These calculated values have been blurred a little, so none is exact.

At the approximate r2SCAN with HSE06 band edges level, the ΦBp for PtSi/Si(001), with Cl segregated at the interface (remark: this method failed its lab check) is 0.75 eV.
Note on LiZn(100) deposited on PbS(100) (remark: this method failed a lab check: work of separation): ideal work of separation (W_sep) with approximate r2SCAN+rVV10 is about 0.78 J/m2.
The approximate r2SCAN prediction for the solute segregation energy at the strongest trapping site of Co in the Pt matrix (T = 850 K) is about -0.2 eV.
Based on approximate HSE06, the segregation energy from bulk Ge for Ge on (001) Si with Se substitution for either Ge or Si at the interface (impurity sheet density 1.69×10¹⁴ cm⁻²) is estimated at -0.1 eV.
The approximate r2SCAN (VASP, on a learned potential's structure, cutoff ev: 450, mesh ang: 32, semicore: True) prediction for the grain boundary segregation energy per defect of a (11-22) Ru GB with O solute in interstitial void 3 is -0.35 eV.
In this work, the complex binding energy (Be_Ga[−] + Ca_Ga[−] ⇌ (Be_Ga–Ca_Ga)[2−], positive if bound) for the beryllium–calcium complex (Be_Ga–Ca_Ga) in beta-gallia at the approximate PBE0 level is -0.2 eV.
Going by approximate r2SCAN+rVV10 with HSE06 band edges, the conduction band offset (GeSb2Te4 relative to TlInTe2) for R-3m GeSb2Te4(0001) on I4/mcm TlInTe2(100) should be about 0.24 eV.
